Estimated by a model fitted to DFT

We ran ML-r2SCAN+rVV10 on Cu2CdSiS4 (110) with a Cu (100) overlayer (remark: this method failed a lab check: work of separation) and found that its work of separation W_sep is 1.1 J m⁻².